Estimated by a model fitted to DFT

[surrogate r2SCAN+rVV10] Pm-3m CoAl(110) on C2/m CuAl(10-1): interfacial work of separation = 3.3 J/m2
[surrogate r2SCAN+rVV10] Co(0001) on top of TaN-terminated TaN(0001) (ε-TaN type) (remark: this method has passed no lab check, and failed one on pairs that react): interfacial work of separation = 2.7 J/m2
[surrogate r2SCAN+rVV10] R-3m Pt₃Te₄(0001) on P6/mmm YCu₅(10-10): interfacial work of separation = 1.7 J/m2
[surrogate r2SCAN+rVV10] Fd-3m LiGa(111) on Pm-3m VIr3(110): interfacial work of separation = 3.7 J/m2
[surrogate r2SCAN+rVV10] Fd-3m YRh2(111) on P63mc BeO(0001)B (remark: this method failed a lab check: work of separation): interfacial work of separation = 2.7 J/m2
[surrogate r2SCAN+rVV10] P63/mmc Ru(10-11) on Fm-3m Pd(111): interfacial work of separation = 4.9 J/m2
[surrogate r2SCAN+rVV10] Im-3m Ta(100) on Fm-3m Ir(100): interfacial work of separation = 6.1 J/m2
[surrogate r2SCAN+rVV10] Fd-3m LaRh2(100) on I-42m Cu2WS4(001) (remark: this method failed a lab check: work of separation): interfacial work of separation = 1.7 J/m2
[surrogate r2SCAN+rVV10] I-42d CuAlTe₂(103) on P-3m1 CaMg₂N₂(0001): interfacial work of separation = 0.6 J/m2
[surrogate r2SCAN+rVV10] Pm-3m VTc(100) on Fm-3m Cu(100): interfacial work of separation = 3.5 J/m2
[surrogate r2SCAN+rVV10] P-3m1 ZrS₂(0001) on I4₁/amd CaCrO₄(100): interfacial work of separation = 0.3 J/m2
[surrogate r2SCAN+rVV10] C2/m TaSb₂(10-1) on C2/c Ta₂O₅(100) (remark: this method failed a lab check: work of separation): interfacial work of separation = 0.4 J/m2